Estimated by a model fitted to DFT

formula & space group & system & theory & binding energy (Fermi level at mid-gap) [eV] \\
\hline
monoclinic HfO2 & P21/c & nearest-neighbor pair of substitutional sodium on the hafnium sublattice and a magnesium atom occupying a hafnium site & ML-estimated HSE06 & -1.1 \\